Surrogate-model predictions

Task: estimate the ML-r2SCAN+rVV10 result for a film of Ni$_3$Si(100) on MoC(10$\bar{1}$0).
Answer: work of separation per unit area 5.56 J m⁻²

Q: What does ML-r2SCAN+rVV10 give for a film of Mo$_3$Al$_2$C(100) on Sn(100)?
A: The work of separation per unit area is 2.35 J m⁻².

Q: What does ML-r2SCAN+rVV10 give for a film of cubic TaN(100) on BiOBr(001) (remark: this method failed a lab check: work of separation)?
A: The work of separation per unit area is 0.63 J m⁻².

Q: What does ML-r2SCAN+rVV10 give for Fd-3m NdPt2(100) on Pm-3n V3Ge(100)?
A: The work of separation per unit area is 3.8 J m⁻².

Q: What does ML-r2SCAN+rVV10 give for Pd(001) bonded to V-terminated VB$_2$(0001) (remark: this method has passed no lab check, and failed one on pairs that react)?
A: The interface separation energy is 5.62 J m⁻².

Q: What does ML-r2SCAN+rVV10 give for a film of TiTc(100) on hexagonal Co(0001)?
A: The work of separation per unit area is 4.4 J m⁻².

Task: estimate the ML-r2SCAN+rVV10 result for Bi(0001) bonded to Ti-terminated Ti$_2$SC(0001) (remark: this method has passed no lab check, and failed one on pairs that react).
Answer: interface separation energy 1.87 J m⁻²

Q: What does ML-r2SCAN+rVV10 give for a film of Ir$_3$Si$_4$(100) on VTc(100)?
A: The work of separation per unit area is 5.53 J m⁻².